These notes report only estimates from a machine-learned model of what the named methods would give, not calculations or measurements. Some random noise has been added.

Question: For a pair made of a Si-on-Se substitution and Cl at an interstitial site in zinc-blende ZnSe (F-43m), what is the Eb (neutral pair from neutral constituents, > 0 is attractive) in ML-estimated HSE06? Answer: 2.4 eV.
In the ML-estimated HSE06 description of a boron-on-indium substitution adjacent to hafnium in an interstitial position in CuAu-I ordered InGaAs$_{2}$ (P$\bar{4}$m2, ordered alloy structure), the pair binding energy (positive = bound) for neutral defects is about 0.16 eV.
For the Na-H pair (Na_i–H_N) in alpha-GaN, the complex binding energy (neutral pair from neutral constituents, positive if bound) expected from ML-estimated HSE06 is 2.7 eV.
The ML-estimated HSE06 value of the E_b for neutral defects (isolated defects minus complex) for the Ag-O pair (AgGa–OSb) in GaSb is 1.32 eV.
Note on Sb on O's site next to interstitial Na in bixbyite In2O3 (Ia-3): pairing energy for neutral defects (positive = bound) with ML-estimated HSE06 is about 0.48 eV.
Note on a nearest-neighbor Li_Zn–N_Se pair in zinc-blende ZnSe: association energy for neutral defects (positive = bound) with ML-estimated HSE06 is 0.7 eV.
The entry for the beryllium–silver complex (Be_Al–Ag_i) in rhombohedral LaAlO3 (R-3c) records the ML-estimated HSE06 binding energy of the complex for neutral pair from neutral constituents (positive means attraction) as 5.24 eV.
